Estimates from a network trained on simulations for real and hypothetical materials (not simulated directly)

Calculations on Ga₆Mg₂Sn [P3̄m1] with ML-r2SCAN yield a plasma frequency of 6.06 eV.

Calculations on Cr2TiSe6 [C2/m] with ML-r2SCAN+rVV10 yield a plasma frequency of 2.41 eV.

Calculations on CuIn₃La₃Rh₂ [P6̄2m] with ML-r2SCAN yield a plasma frequency of 3.32 eV.

With ML-r2SCAN, we obtain for CuPt₃Sr₄ [Pm] a plasma frequency of 2.98 eV.

With ML-r2SCAN, we obtain for Ga₂YZn₁₀ [Fmmm] a plasma frequency of 5.50 eV.

With ML-r2SCAN, we obtain for ordered Hf₀.₄Zr₀.₆ZnSn [I4/mmm] a plasma frequency of 3.64 eV.

With ML-r2SCAN, we obtain for C₄Mn₃N₂Ti₃ [Pmm2] a plasma frequency of 2.47 eV.

Calculations on AsV₃ [Pm3̄n] with ML-r2SCAN yield a plasma frequency of 2.45 eV.